Estimated by a model fitted to DFT

| Crystal | System | Functional | Energy released by the reaction Sb_C(+1) + Ti_C(0) → Sb_C–Ti_C(+1) [eV] |
|---|---|---|---|
| 4H-SiC | Sb_C-Ti_C pair | ML-HSE06 | 0.16 |